Machine-learning estimates, not calculations

[ML-estimated r2SCAN+rVV10] half-Heusler YPtSb(100) with a full-Heusler Co2FeAl(100) overlayer (remark: this method failed a lab check: work of separation): work of separation (WoS) = 2.52 J/m^2
[ML-estimated r2SCAN+rVV10] antiperovskite Ti3AlC(110) with a cubic CoAl(100) overlayer: work of separation (WoS) = 6.2 J/m^2
[ML-estimated r2SCAN+rVV10] tetragonal CuInSe2(110) with a cubic CoAl(110) overlayer (remark: this method failed a lab check: work of separation): work of separation (WoS) = 1.74 J/m^2
[ML-estimated r2SCAN+rVV10] cubic LaRh2(110) with a TiAl3-type NbGa3(112) overlayer: work of separation (WoS) = 3.13 J/m^2
[ML-estimated r2SCAN+rVV10] tetragonal Ga2AsP(112) [zincblende (110)] with a monoclinic Bi2In4S9(001) overlayer: work of separation (WoS) = 1.01 J/m^2
[ML-estimated r2SCAN+rVV10] rhombohedral CdCN2(01-12) with a tetragonal W2B(101) overlayer (remark: this method failed a lab check: work of separation): work of separation (WoS) = 2.14 J/m^2
[ML-estimated r2SCAN+rVV10] rhombohedral PdCoO2(0001) with a β-Co(110) overlayer: work of separation (WoS) = 4.64 J/m^2
[ML-estimated r2SCAN+rVV10] α-GaF3(01-12) with a fcc Cu(100) overlayer (remark: this method failed a lab check: work of separation): work of separation (WoS) = 0.62 J/m^2